Neural-network predictions for materials that may not exist.

ML-r2SCAN run on As1 C3 Cr2 O14 Pb3 (Cm, No. 8) finished: predicted E_g (direct) = 2.24 eV